ML-HSE gives CrO3 (space group P212121, no. 19) an estimated lowest direct bandgap of 3.34 eV. ML-HSE predicts that LaY3In4O12 (space group P63, no. 173) has an estimated lowest direct bandgap of 4.16 eV. ML-r²SCAN+rVV10 predicts that C16H14Cl4O5 (space group P-1, no. 2) has an estimated lowest direct bandgap of 3.02 eV. ML-HSE predicts that Li2PdMoS4 (space group P-42m, no. 111) has an estimated lowest direct bandgap of 1.78 eV. ML-r²SCAN+U predicts that FeGeF7 (space group C2221) has an estimated lowest direct bandgap of 3.72 eV. ML-HSE gives W4Se2S3O3 (space group P-6m2) an estimated lowest direct bandgap of 1.24 eV. ML-HSE predicts that Sb2MoO6 (space group Pca21, no. 29) has an estimated lowest direct bandgap of 2.83 eV. ML-HSE gives Na3AgU2N6 (space group C2/m, no. 12) an estimated lowest direct bandgap of 1.71 eV. ML-HSE predicts that SrSmGa3O7 (space group Cmm2, no. 35) (remark: 4f levels left out) has an estimated lowest direct bandgap of 5.02 eV. ML-r²SCAN+rVV10 gives Cd3SeTe2 (space group Cc, no. 9) an estimated lowest direct bandgap of 0.99 eV. ML-HSE predicts that Tl2Cu2GeS4 (space group Ibam, no. 72) has an estimated lowest direct bandgap of 1.50 eV. ML-r²SCAN+rVV10 predicts that TaF5 (space group Cc, no. 9) has an estimated lowest direct bandgap of 6.34 eV. ML-HSE predicts that S17H16BrNO2 (space group P21, no. 4) has an estimated lowest direct bandgap of 3.44 eV. ML-r²SCAN+rVV10 predicts that BeGa2SiSb4 (space group I-42m, no. 121) has an estimated lowest direct bandgap of 0.70 eV. ML-r²SCANh gives Dy2Sc2H4Cl2O7 (space group P21/m, no. 11) (remark: 4f levels left out) an estimated lowest direct bandgap of 5.63 eV. ML-HSE predicts that Al3SbAs2 (space group Cmc21, no. 36) has an estimated lowest direct bandgap of 2.00 eV.